Estimates, from a fitted model

For each compound: ML-estimated lattice parameter c [nm]; ML-estimated shear modulus G [GPa]
Bi2AlClO4 (P4/mmm, #123): 0.82 41.9
Rb3P5O14 (P31m, #157): 0.79 19.4
SiN4 (I41/amd, #141): 0.66 27.5
Au2Zn3Y (P6/mmm, #191): 0.423 45.9
Ce5B2Pd2Ge (P4/mbm, #127): 0.62 31.5
AuBe2ZnO3F3 (P63, #173): 0.92 38.5
Si2Ni7H6O14 (P63, #173): 0.73 58
Fe1.42AsRh0.58 (P-62m, #189): 0.346 52